Values estimated by a neural network for known or invented materials

[ML-r2SCAN] a-Cu0.74La0.26 (remark: a learned potential made the glass): formation energy = -0.10 eV/atom
[ML-r²SCAN+rVV10] melt-quenched amorphous Te0.62Ba0.28Hf0.1Ox (remark: a learned potential made the glass): formation energy = -1.93 eV/atom